- V4Ti2CN (space group P-3m1, trigonal): ML-r2SCAN meta-GGA volume scaling exponent of the magnetic moment 7.72
- CrBiAsO (space group Pmc21, orthorhombic): ML-r2SCAN meta-GGA volume scaling exponent of the magnetic moment 0.38
- SrMnNi4F12 (space group Aea2): ML-r²SCAN+U+rVV10 volume scaling exponent of the magnetic moment 0.04
- Sc8RuSi2 (space group C2/m, monoclinic): ML-r2SCAN meta-GGA volume scaling exponent of the magnetic moment 1.75
- CuTa3O8 (space group P21/c, monoclinic): ML-r2SCAN meta-GGA volume scaling exponent of the magnetic moment 0.16
- CrBPO (space group Pmc21): ML-r2SCAN meta-GGA volume scaling exponent of the magnetic moment 0.69
- Ga3Cu3Si (space group P3m1, trigonal): ML-r2SCAN meta-GGA volume scaling exponent of the magnetic moment 1.23
- Ca3VSb2(PO4)6 (space group R3, rhombohedral): ML-r²SCAN+U volume scaling exponent of the magnetic moment 0.13
- CuZnTiO4 (space group Imma, orthorhombic): ML-r²SCAN+U volume scaling exponent of the magnetic moment 0.13
- FMnFe (space group P4/nmm): ML-r2SCAN meta-GGA volume scaling exponent of the magnetic moment 0.28
- Ir4CuGa3 (space group I4/mmm, tetragonal): ML-r2SCAN meta-GGA volume scaling exponent of the magnetic moment 3.15
- FeTh2O5 (space group C2/c, monoclinic): ML-r2SCAN meta-GGA volume scaling exponent of the magnetic moment 0.06
- Ca8CrNb7O24(O2)4 (space group P1, triclinic): ML-r²SCAN+U volume scaling exponent of the magnetic moment 0.37
- CoCrO2 (space group R-3m, rhombohedral): ML-r2SCAN meta-GGA volume scaling exponent of the magnetic moment 0.30
- Ta3Nb3CrGa4MoC4 (space group P4/nmm, tetragonal): ML-r2SCAN meta-GGA volume scaling exponent of the magnetic moment 1.87
- V4Fe2Ni3Ru3 (space group P4/mmm): ML-r2SCAN meta-GGA volume scaling exponent of the magnetic moment 1.81